Machine-learning estimates for real and hypothetical materials.

ML-r2SCAN+rVV10 predicts that Zn(0001) bonded to orthorhombic perovskite-type LaScO3(010) (remark: this method failed a lab check) has a work of adhesion (at most twice the metal's surface energy) of 1.11 J/m². ML-r2SCAN+rVV10 gives Cd(0001) bonded to Zr-terminated orthorhombic perovskite-type CaZrO3(010) (remark: this method failed a lab check) a work of adhesion (at most twice the metal's surface energy) of 0.68 J/m². ML-r2SCAN+rVV10 predicts that Au(111) bonded to TiAl-terminated antiperovskite-type Ti3AlC(001) (remark: this method failed a lab check) has a work of adhesion (at most twice the metal's surface energy) of 2.41 J/m². ML-r2SCAN+rVV10 gives Sn(100) bonded to rock salt-type ZrC(110) (remark: this method failed a lab check) a work of adhesion (at most twice the metal's surface energy) of 1.18 J/m². ML-r2SCAN+rVV10 gives Na(110) bonded to α-MoB-type MoB(112) (remark: this method failed a lab check) a work of adhesion (at most twice the metal's surface energy) of 0.53 J/m². ML-r2SCAN+rVV10 predicts that Ir(111) on ZrN(001) (rock salt structure) (remark: this method failed a lab check) has a work of adhesion (at most twice the metal's surface energy) of 3.90 J/m². ML-r2SCAN+rVV10 gives TiN(001) on ZnWO4(010) (wolframite structure) (remark: this method failed a lab check) a work of adhesion (at most twice the metal's surface energy) of 1.03 J/m². ML-r2SCAN+rVV10 predicts that K(110) bonded to rhombohedral MoB2-type MoB2(01−12) (remark: this method failed a lab check) has a work of adhesion (at most twice the metal's surface energy) of 0.260 J/m². ML-r2SCAN+rVV10 gives AgMg(110) bonded to matlockite-type LaOCl(001) (remark: this method failed a lab check) a work of adhesion (at most twice the metal's surface energy) of 0.344 J/m². ML-r2SCAN+rVV10 predicts that Sn(100) bonded to rock salt-type CaO(110) (remark: this method failed a lab check) has a work of adhesion (at most twice the metal's surface energy) of 1.14 J/m². ML-r2SCAN+rVV10 gives NiAl(110) bonded to C40-type TaSi2(0001) (remark: this method failed a lab check) a work of adhesion (at most twice the metal's surface energy) of 3.79 J/m². ML-r2SCAN+rVV10 gives Sc(0001) on SnO2(110) (rutile structure) (remark: this method failed a lab check) a work of adhesion (at most twice the metal's surface energy) of 2.94 J/m². ML-r2SCAN+rVV10 predicts that Rh(001) bonded to Si-terminated FeSi-type CoSi(111) (remark: this method failed a lab check) has a work of adhesion (at most twice the metal's surface energy) of 4.69 J/m². ML-r2SCAN+rVV10 gives CuZn(110) on ZrSi(111) (FeB structure) (remark: this method failed a lab check) a work of adhesion (at most twice the metal's surface energy) of 2.69 J/m². ML-r2SCAN+rVV10 gives CoAl(110) bonded to Si-terminated 312 MAX-type Ti3SiC2(0001) (remark: this method failed a lab check) a work of adhesion (at most twice the metal's surface energy) of 3.73 J/m². ML-r2SCAN+rVV10 predicts that Ga(010) bonded to anti-anatase-type Mo2N(001) (remark: this method failed a lab check) has a work of adhesion (at most twice the metal's surface energy) of 2.41 J/m². ML-r2SCAN+rVV10 predicts that Ni(111) on ZnF2(110) (rutile structure) (remark: this method failed a lab check) has a work of adhesion (at most twice the metal's surface energy) of 0.83 J/m². ML-r2SCAN+rVV10 predicts that Al(111) on SiO2(100) (rutile structure) (remark: this method failed a lab check) has a work of adhesion (at most twice the metal's surface energy) of 0.248 J/m². ML-r2SCAN+rVV10 predicts that Na(110) bonded to bismite-type Bi2O3(−101) (remark: this method failed a lab check) has a work of adhesion (at most twice the metal's surface energy) of 0.454 J/m². ML-r2SCAN+rVV10 gives Os(0001) bonded to fluorite-type BaF2(110) (remark: this method failed a lab check) a work of adhesion (at most twice the metal's surface energy) of 0.50 J/m². ML-r2SCAN+rVV10 predicts that AgMg(110) bonded to ilmenite-type MgTiO3(0001) (remark: this method failed a lab check) has a work of adhesion (at most twice the metal's surface energy) of 1.16 J/m². ML-r2SCAN+rVV10 predicts that Ga(010) on NbC(001) (rock salt structure) (remark: this method failed a lab check) has a work of adhesion (at most twice the metal's surface energy) of 1.60 J/m². ML-r2SCAN+rVV10 gives Cu(111) bonded to β-YF3-type YF3(001) (remark: this method failed a lab check) a work of adhesion (at most twice the metal's surface energy) of 0.60 J/m². ML-r2SCAN+rVV10 predicts that K(110) bonded to Al2O3(100) (β-gallia type) (remark: this method failed a lab check) has a work of adhesion (at most twice the metal's surface energy) of 0.199 J/m². ML-r2SCAN+rVV10 predicts that Cr(110) on VSi2(0001) (C40 structure) (remark: this method failed a lab check) has a work of adhesion (at most twice the metal's surface energy) of 4.22 J/m². ML-r2SCAN+rVV10 predicts that Cr(110) bonded to SiC(11−20) (4H type) (remark: this method failed a lab check) has a work of adhesion (at most twice the metal's surface energy) of 3.63 J/m². ML-r2SCAN+rVV10 gives CuPd(110) bonded to orthorhombic perovskite-type LaInO3(100) (remark: this method failed a lab check) a work of adhesion (at most twice the metal's surface energy) of 1.54 J/m². ML-r2SCAN+rVV10 gives Na(110) bonded to orthorhombic perovskite-type YAlO3(001) (remark: this method failed a lab check) a work of adhesion (at most twice the metal's surface energy) of 0.52 J/m². ML-r2SCAN+rVV10 predicts that TiN(001) bonded to antifluorite-type Na2O(110) (remark: this method failed a lab check) has a work of adhesion (at most twice the metal's surface energy) of 1.09 J/m². ML-r2SCAN+rVV10 gives Co(0001) bonded to B-terminated aluminium diboride-type TiB2(0001) (remark: this method failed a lab check) a work of adhesion (at most twice the metal's surface energy) of 5.0 J/m². ML-r2SCAN+rVV10 gives Fe(110) bonded to rock salt-type NaF(001) (remark: this method failed a lab check) a work of adhesion (at most twice the metal's surface energy) of 0.426 J/m². ML-r2SCAN+rVV10 gives Os(0001) bonded to anti-rutile-type Ti2N(111) (remark: this method failed a lab check) a work of adhesion (at most twice the metal's surface energy) of 4.12 J/m².